Rough figures, taken from calculations and perturbed at random

* alpha-quartz germanium dioxide, vacancy-vacancy pair (VGe–VO): approximate DFT-HSE06 (remark: the host may rearrange around v_Ge–v_O(0); v_Ge–v_O(0) may not be converged; v_Ge–v_O can rearrange into a lower defect) (0/2−) transition level above the valence band 4.44 eV